V (110)/NiSi (011) interface by ML-r2SCAN+rVV10 (remark: this method failed a lab check) → ideal work of separation 4.30 J/m^2
2L-Ba(OH)2 by ML-r2SCAN+rVV10 (remark: this method failed a lab check) → W_sep 0.468 J/m^2
Dy1 N2 Zr3 (2 1 1) surface (Pmma) by ML-DFT (r2SCAN) → energy of chlorine adsorption with the regularized-restored SCAN (r²SCAN) functional -3.46 eV
P7 U4 Zr4 (P6_3/mmc) by ML-DFT (r2SCAN) → ħω_p 1.87 eV
Nd1 Pd2 Y1 (P4/mmm) by ML-DFT (r2SCAN) → ħω_p 5.70 eV
Cr1 Li1 O4 Tl1 (R3) by ML-DFT (r2SCAN) → average electron effective mass 4.3 m₀
Cu2 Ga1 Pt3 (Cmmm) by ML-DFT (r2SCAN) → estimated band gap 0.00 eV
Ag4 Bi8 Li4 Mg1 Zn7 (P4/mmm) by ML-DFT (r2SCAN) → ħω_p 3.67 eV
Ca2TaGe2Pd3 (P4/mmm), (211) surface by ML-r2SCAN+rVV10 → E_vac − EF 3.67 eV
ordered Mg0.75Zn0.25Te (P-43m) by ML-TASK → estimated band gap 3.58 eV
In0.6875Al0.3125P/In0.8125Ga0.1875As interface on a (001) InP substrate by ML-HSE06 + SOC (remark: this method failed a lab check) → conduction band step from In0.6875Al0.3125P to In0.8125Ga0.1875As -0.86 eV
C1 Li1 N2 Rb1 (C2/c) by ML-r2SCAN+rVV10 → average electron effective mass 0.63 m₀
O12 Te1 Y6 (R-3) by ML-DFT (r2SCAN) → bulk modulus 156 GPa
Ag1 Sn3 Te9 (I4/mmm) by ML-hybrid DFT (HSE06) → estimated band gap 0.00 eV
Cd1 In2 Sb4 Sn1 (I4/mmm) by ML-r2SCAN+rVV10 → ħω_p 5.08 eV
Ru2Si on BeTe(001) by ML-r2SCAN with HSE06 band edges (remark: this method failed a lab check) → electron Schottky barrier 2.08 eV